# A fitted model's guesses

I-4 Zr3Te(101) on R-3m TlBiS2(0001)
functional: ML-r2SCAN+rVV10 with HSE06 band edges
remark: this method failed a lab check
electron barrier: -0.38 eV

Al (111) on top of MgF₂ (110)
functional: ML-r2SCAN+rVV10 with HSE06 band edges
remark: this method failed a lab check
electron barrier: 2.22 eV

Pd₃Te₂ (010) on top of TiNiSn (110)
functional: ML-r2SCAN+rVV10 with HSE06 band edges
remark: this method failed a lab check
electron barrier: 0.06 eV

P-6m2 MoP(0001) on Pnma ScAlO3(110)
functional: ML-r2SCAN+rVV10 with HSE06 band edges
remark: this method failed a lab check
electron barrier: 2.54 eV

Re (0001) on top of cubic CdS (110)
functional: ML-r2SCAN+rVV10 with HSE06 band edges
remark: this method failed a lab check
electron barrier: -0.23 eV

NiSi₂ (111) on top of LaVO₄ (001)
functional: ML-r2SCAN+rVV10 with HSE06 band edges
remark: this method failed a lab check
electron barrier: 0.68 eV

NdZn (110) on top of RbCaF₃ (100)
functional: ML-r2SCAN+rVV10 with HSE06 band edges
remark: this method failed a lab check; 4f levels left out
electron barrier: 1.28 eV

MgPd (100) on top of triclinic HfZrO₄ (001) [baddeleyite (001)], coincidence cell 2
functional: ML-r2SCAN+rVV10 with HSE06 band edges
remark: this method failed a lab check
electron barrier: 0.92 eV

Cu (111) on top of Sc₂S₃ (001)
functional: ML-r2SCAN+rVV10 with HSE06 band edges
remark: this method failed a lab check
electron barrier: 0.21 eV

R-3m Bi4Se3(0001) on Fm-3m Xe(100), fit 3
functional: ML-r2SCAN+rVV10 with HSE06 band edges
remark: this method failed a lab check
electron barrier: 3.37 eV

ZrSi (001) on top of Li₃Sb (110), coincidence cell 3
functional: ML-r2SCAN+rVV10 with HSE06 band edges
remark: this method failed a lab check
electron barrier: 0.47 eV

HfN (100) on top of La₂O₂S (0001)
functional: ML-r2SCAN+rVV10 with HSE06 band edges
remark: this method failed a lab check
electron barrier: 0.44 eV

LaZn (111) on top of tetragonal ZrO₂ (001)
functional: ML-r2SCAN+rVV10 with HSE06 band edges
remark: this method failed a lab check
electron barrier: 0.81 eV

Ta₂Se₃ (10-1) on top of BaTe (100)
functional: ML-r2SCAN+rVV10 with HSE06 band edges
remark: this method failed a lab check
electron barrier: 1.49 eV

Dy (10-10) on top of Ca₃WO₆ (001), coincidence cell 3
functional: ML-r2SCAN+rVV10 with HSE06 band edges
remark: this method failed a lab check; 4f levels left out
electron barrier: 0.29 eV

LuMg (100) on top of cubic CdSe (110)
functional: ML-r2SCAN+rVV10 with HSE06 band edges
remark: this method failed a lab check
electron barrier: -0.27 eV

LaPd₃ (100) on top of WSe₂ (0001)
functional: ML-r2SCAN+rVV10 with HSE06 band edges
remark: this method failed a lab check
electron barrier: 0.65 eV

TaB (010) on top of BaTe (100)
functional: ML-r2SCAN+rVV10 with HSE06 band edges
remark: this method failed a lab check
electron barrier: 0.08 eV

ZrN (100) on top of GdGaO₃ (001)
functional: ML-r2SCAN+rVV10 with HSE06 band edges
remark: this method failed a lab check; 4f levels left out
electron barrier: 1.64 eV

Ho (10-10) on top of WO₃ (001)
functional: ML-r2SCAN+rVV10 with HSE06 band edges
remark: this method failed a lab check; 4f levels left out
electron barrier: -0.98 eV

Fm-3m Pt(111) on F-43m BeS(110)
functional: ML-r2SCAN+rVV10 with HSE06 band edges
remark: this method failed a lab check
electron barrier: 1.91 eV

K (111) on top of CrI₃ (0001)
functional: ML-r2SCAN+rVV10 with HSE06 band edges
remark: this method failed a lab check
electron barrier: 0.56 eV

P63/mmc Sr(0001) on F-43m InAs(110)
functional: ML-r2SCAN+rVV10 with HSE06 band edges
remark: this method failed a lab check
electron barrier: -0.44 eV

TaS₂ (0001) on top of Pr₂O₂Te (101)
functional: ML-r2SCAN+rVV10 with HSE06 band edges
remark: this method failed a lab check; 4f levels left out
electron barrier: 2.35 eV